Approximate values from a learned model for materials that may not exist (not calculations):

## CdTiO3 [R3c]
ML-r²SCAN+U+rVV10, with HSE06's ε∞ results
static k value: 37.1

## SrPbLa2Ga2O8 [P21], (100) slab
ML-r²SCAN results
surface formation energy: 0.87 J m-2

## Nd3BeCrSe7 [P63]
ML-r²SCAN results
remark: without LO-TO splitting
highest phonon wavenumber at q = 0 (without LO–TO splitting): 467 cm-1

## RbKSn2As2 [P3m1], at 300 K
ML-r²SCAN+rVV10 results
phonon thermal conductivity of the isotopically pure crystal: 2.56 W/m·K

## Mg2ZnCd3Te6 [Pmc21], Pr substitutional on Cd
ML-r²SCAN with HSE06 band edges results
remark: further charges may be stable; 4f levels left out
(+1/0) defect level above the top of the valence band: 2.10 eV

## PtBi/F-terminated diamond(111) interface
ML-r²SCAN results
γ_int: -5.01 J m-2

## LuPtGa [P-6m2]
ML-r²SCAN results
bulk modulus K: 123 GPa

## interface of β-Al0.25In0.25Ga1.5O3 with β-AlGaO3 grown on β-AlGaO3(−201)
an ML model of a dielectric-dependent hybrid + SOC results
remark: this method failed a lab check
CBO (second layer − the first layer): 0.83 eV

## Co2CuH3 [I4/mmm]
ML-r²SCAN results
formation energy from the elements: 0.15 eV/atom

## La0.5Bi0.5ScO3/BaHf0.25Ge0.75O3 on YInO3(001)
an ML model of a dielectric-dependent hybrid + SOC results
remark: this method failed a lab check
CBO (second layer − the first layer): -1.46 eV

## MgHgTe2 [P-4m2], Hg on Te's site
ML-DD-RSH-CAM results
remark: further charges may be stable
(0/-1) defect level above the top of the valence band: 1.70 eV

## ZnIn2Se3 [P3m1]
an ML model of an optimally tuned hybrid with spin-orbit coupling results
predicted electronic band gap: 1.30 eV

## Cs2CuTaSe4 [Fddd], (001) slab
ML-r²SCAN+rVV10 results
IP: 4.32 eV

## Tl3YSb2S6 [C2/m]
ML-r²SCAN+rVV10 results
conduction-band effective mass: 0.254 m_0

## YInSe2 [C2/m]
ML-r²SCAN+rVV10 results
hole mass: 0.35 m_0

## calcium selenite [P21/m]
ML-r²SCAN results
conduction-band effective mass: 1.36 m_0